# Output of a DFT surrogate (not simulated directly)

crystal	space group	system	method	remark	result
Mn3CdCuSi3Po2As6	P21	C substitutional on As (C_As), under the most favorable growth conditions for the defect	ML-r²SCAN+rVV10 with HSE06 band edges	further charges may be stable	E_form (EF at midgap) 2.38 eV
BiAlTeO6	P312	interstitial Te (Te_i), under the most favorable growth conditions for the defect	ML-r²SCAN with HSE06 band edges	further charges may be stable	E_form (EF at midgap) 4.68 eV
La2As4O9	P-1	interstitial As (As_i), under the most favorable growth conditions for the defect	ML-r²SCAN with HSE06 band edges	further charges may be stable	E_form (EF at midgap) 2.77 eV
Si3P4	P-43m	interstitial Al, in the growth that favours it most	ML-r²SCAN with HSE06 band edges	further charges may be stable	E_form (EF at midgap) 1.95 eV
magnesium telluride	P63mc	N substitutional on Te (N_Te), under the most favorable growth conditions for the defect	ML-r²SCAN+rVV10 with HSE06 band edges	further charges may be stable	E_form (EF at midgap) 1.36 eV
calcium gallate	Pnma	Ag substitutional on Ca (Ag_Ca)	an ML model of the study of a defect (r²SCAN, against HSE06's band edges)	further charges may be stable	defect formation energy for a midgap Fermi level, minimized over the allowed atomic chemical potentials 0.88 eV
BaLaAgTe3	Cmcm	N on Te's site, in the growth that favours it most	ML-r²SCAN+rVV10 with HSE06 band edges	further charges may be stable	E_form (EF at midgap) 2.85 eV
BeGeAsP	I212121	As on the P site (As_P), under the most favorable growth conditions for the defect	ML-r²SCAN+rVV10 with HSE06 band edges	further charges may be stable	E_form (EF at midgap) 0.02 eV
zinc beryllium sulfide (Zn3BeS4)	I-42m	H interstitial (H_i), under the most favorable growth conditions for the defect	ML-r²SCAN with HSE06 band edges	further charges may be stable	E_form (EF at midgap) 2.36 eV
zinc metatitanate	R3c	Ir substitutional on Zn (Ir_Zn), under the most favorable growth conditions for the defect	ML-r²SCAN with HSE06 band edges	further charges may be stable	E_form (EF at midgap) 0.29 eV
LiCu2PS4	Pmn21	P on Li's site, in the growth that favours it most	ML-r²SCAN with HSE06 band edges	further charges may be stable	E_form (EF at midgap) 2.63 eV
Al2SiO5	Pnnm	interstitial H	an ML model of the study of a defect (r²SCAN, against HSE06's band edges)	further charges may be stable	defect formation energy for a midgap Fermi level, minimized over the allowed atomic chemical potentials 1.28 eV
tin dioxide	P42/mnm	Ba interstitial (Ba_i), under the most favorable growth conditions for the defect	ML-r²SCAN with HSE06 band edges	further charges may be stable	E_form (EF at midgap) 5.64 eV
ordered In0.5Ga1.5O3	P-1	Te interstitial (Te_i)	an ML model of the study of a defect (r²SCAN, against HSE06's band edges)	further charges may be stable	defect formation energy for a midgap Fermi level, minimized over the allowed atomic chemical potentials 3.70 eV
Cd3Se2S	Cc	N interstitial (N_i), under the most favorable growth conditions for the defect	ML-r²SCAN+rVV10 with HSE06 band edges	further charges may be stable	E_form (EF at midgap) 4.29 eV
silver indium lead sulfide (AgInPbS4)	I-4	vacant S site (Vac_S), under the most favorable growth conditions for the defect	ML-r²SCAN with HSE06 band edges	further charges may be stable	E_form (EF at midgap) 1.04 eV
barium lanthanum zinc oxide (BaLa2ZnO5)	I4/mcm	Nd substitutional on Zn (Nd_Zn), under the most favorable growth conditions for the defect	ML-r²SCAN with HSE06 band edges	further charges may be stable	E_form (EF at midgap) 1.84 eV
K3Tm(PO4)2	P21/m	vacant Tm site (Vac_Tm), under the most favorable growth conditions for the defect	ML-r²SCAN with HSE06 band edges	further charges may be stable	E_form (EF at midgap) -0.33 eV
SrZr5O11	P21/c	Ta on Zr's site, in the growth that favours it most	ML-r²SCAN with HSE06 band edges	further charges may be stable	E_form (EF at midgap) -1.30 eV
Ag6AsPS8	P-1	vacant S site (Vac_S), under the most favorable growth conditions for the defect	ML-r²SCAN with HSE06 band edges	further charges may be stable	E_form (EF at midgap) 0.74 eV
RaPb2TeSe2	P-3m1	vacant Ra site (Vac_Ra), under the most favorable growth conditions for the defect	ML-r²SCAN with HSE06 band edges	further charges may be stable	E_form (EF at midgap) -0.05 eV
NaCdInHgS4	Cm	Zn substitutional on In (Zn_In)	an ML model of the study of a defect (r²SCAN+rVV10, against HSE06's band edges)	further charges may be stable	defect formation energy for a midgap Fermi level, minimized over the allowed atomic chemical potentials 0.62 eV
potassium lithium cerium selenide (K2Li2CeSe4)	C2/m	Ti substitutional on Li (Ti_Li)	an ML model of the study of a defect (r²SCAN+rVV10, against HSE06's band edges)	further charges may be stable	defect formation energy for a midgap Fermi level, minimized over the allowed atomic chemical potentials 0.29 eV
CdSnAsP	I212121	O substitutional on As (O_As), under the most favorable growth conditions for the defect	ML-r²SCAN+rVV10 with HSE06 band edges	further charges may be stable	E_form (EF at midgap) 1.68 eV